ML-r²SCAN gives Nb4CoGa (space group P-3m1) a predicted band-gap energy of 0.0 eV.
ML-r²SCAN gives Al<sub>4</sub>CaGa (space group Pmma) a predicted band-gap energy of 0.0 eV.
ML-r2SCAN+rVV10 predicts that YAsO<sub>4</sub> (yttrium arsenate) (space group C2/c) has a predicted band-gap energy of 4.4 eV.
ML-r²SCAN predicts that Ni<sub>2</sub>RuSc<sub>5</sub> (space group I4/mcm) has a predicted band-gap energy of 0.0 eV.